Machine-learning estimates, not calculations

P-6m2 niobium nitride (10-10) grown on Fm-3m lanthanum monoselenide (100) | estimated r2SCAN+rVV10 | W_sep 2.1 J/m^2
Cmc21 SrBi2Ta2O9(100) on I4/mmm SnF4(001) | estimated r2SCAN+rVV10 | W_sep 0.36 J/m^2